Estimated by a model fitted to DFT

Task: estimate the ML-r2SCAN+rVV10 result for Ta2AlC (0001) (P63/mmc) on top of RuAs2 (010) (Pnnm) (remark: this method failed a lab check: work of separation).
Answer: ideal work of separation (W_sep) 4.37 J/m^2

Q: What does ML-r2SCAN+rVV10 give for In6WO12 (0001) (R-3) on top of KLaTe2 (01-12) (R-3m)?
A: The ideal work of separation (W_sep) is 0.96 J/m^2.

Task: estimate the ML-r2SCAN+rVV10 result for Ta4AlC3 (0001) (P63/mmc) on top of LaAlO3 (01-12) (R-3c) (remark: this method failed a lab check: work of separation).
Answer: ideal work of separation (W_sep) 1.63 J/m^2

Q: What does ML-r2SCAN+rVV10 give for P21/m TiS3(001) on Pnna GeAsSe(001)?
A: The ideal work of separation (W_sep) is 0.27 J/m^2.

Q: What does ML-r2SCAN+rVV10 give for Pm-3m Cu3Au(100) on R-3m HgIn(10-14)?
A: The ideal work of separation (W_sep) is 2.23 J/m^2.

Task: estimate the ML-r2SCAN+rVV10 result for LiPb (11-20) (R-3m) on top of PbZrO3 (100) (Pbam) (remark: this method failed a lab check: work of separation).
Answer: ideal work of separation (W_sep) 0.62 J/m^2

Task: estimate the ML-r2SCAN+rVV10 result for Zr2Ni (211) (I4/mcm) on top of MgSe (100) (Fm-3m) (remark: this method failed a lab check: work of separation).
Answer: ideal work of separation (W_sep) 1.56 J/m^2

Task: estimate the ML-r2SCAN+rVV10 result for PbTiO3 (210) (P4mm) on top of LiI (100) (Fm-3m).
Answer: ideal work of separation (W_sep) 0.92 J/m^2

Task: estimate the ML-r2SCAN+rVV10 result for LaRh (010) (Cmcm) on top of RhTe (10-10) (P63/mmc).
Answer: ideal work of separation (W_sep) 1.72 J/m^2

Task: estimate the ML-r2SCAN+rVV10 result for Pd (111) (Fm-3m) on top of LaNbO4 (110) (C2/c) (remark: this method failed a lab check: work of separation).
Answer: ideal work of separation (W_sep) 1.04 J/m^2

Q: What does ML-r2SCAN+rVV10 give for Fd-3m Fe3O4(110) on Fd-3m MgRh2O4(110) (remark: this method failed a lab check: work of separation)?
A: The ideal work of separation (W_sep) is 2.7 J/m^2.

Task: estimate the ML-r2SCAN+rVV10 result for the RuO2 (110)–Cu3Au (111) interface (remark: this method has passed no lab check, and failed one on pairs that react).
Answer: separation work 1.7 J/m^2

Task: estimate the ML-r2SCAN+rVV10 result for FeNi3 (110) (Pm-3m) on top of Co2FeAl (110) (Fm-3m).
Answer: ideal work of separation (W_sep) 4.22 J/m^2

Q: What does ML-r2SCAN+rVV10 give for Bi (01-12) (R-3m) on top of ThP (100) (Fm-3m)?
A: The ideal work of separation (W_sep) is 1.03 J/m^2.

Q: What does ML-r2SCAN+rVV10 give for Ta5B6 (010) (Cmmm) on top of Ti5Si4 (001) (P41212)?
A: The ideal work of separation (W_sep) is 4.58 J/m^2.

Q: What does ML-r2SCAN+rVV10 give for NaBr (110) (Fm-3m) on top of AgI (110) (F-43m)?
A: The ideal work of separation (W_sep) is 0.23 J/m^2.